Estimated by a model fitted to DFT

ζ-Fe2N-type W2C(111)/α-ZnAl2S4(100) interface by ML-predicted r2SCAN+rVV10 (remark: this method failed a lab check: work of separation) -> work of separation 2.2 J/m²
F-43m InP(100) on Immm RbO(001) by ML-predicted r2SCAN+rVV10 -> work of separation 0.34 J/m²
orthorhombic TiSi(001)/monoclinic Ba2TiO4(001) interface by ML-predicted r2SCAN+rVV10 (remark: this method failed a lab check: work of separation) -> work of separation 1.09 J/m²
interface between Al(001) and VC(110) by ML-predicted r2SCAN+rVV10 (remark: this method has passed no lab check, and failed one on pairs that react) -> work of separation 3.65 J/m²